These calculated values have been blurred a little, so none is exact.

Approximate HSE06 hybrid DFT | the complex formed by interstitial O and an Al atom occupying a La lattice site in hexagonal La2O3 | (-2/0) transition level above the valence band | about 1.82 eV
Going by approximate r2SCAN+rVV10, the work of adhesion W_adh for rigid separation for the TiN(100)/1L-InSe junction should be 0.97 J/m2.
The approximate r2SCAN meta-GGA value of the upper bound for the barrier height of long-range 3-D migration for diffusion of interstitial Fe in wurtzite AlN (P63mc, hexagonal, q = 0, unpaired electrons: 2) (remark: 2 of the search's elastic bands or relaxations gave no result, which could hide a lower path) is 1.9 eV.
This section concerns C2/m Ga2O3(100) on I4/mmm Ba2SnO4(001), whose conduction band step from Ba2SnO4 to Ga2O3 in approximate r2SCAN+rVV10 with HSE06 band edges is about -1.39 eV.
The approximate HSE06 hybrid DFT value of the conduction band step from GaSb to InAs for the InAs/GaSb(001) heterojunction is about -1.0 eV.
What does approximate r2SCAN (Ansatz, on VASP's structure) give for the ΔSBH for electrons of the Ga-on-Si substitution with 3 Ti, 2 Ge and 1 Si neighbours at the a-Ti0.62(Si,Ge)0.38-on-Si0.5Ge0.5 contact (layer 1, site 1, sample 3)? about 0.0 eV.
In the approximate HSE06 hybrid DFT description of P on Ge's site next to interstitial H in zinc-blende SiGe (F-43m, an ordered alloy), the binding energy of the complex for E_F = E_v + E_g/2 (energy cost of separating the pair) is about 0.84 eV.
[approximate HSE06 hybrid DFT] The (-3/-2) triple acceptor level below the conduction band for the complex formed by a Ti atom occupying a Hf lattice site and a Mg atom occupying a Hf lattice site in polar orthorhombic HfO2 (Pca21, orthorhombic) is 2.03 eV.
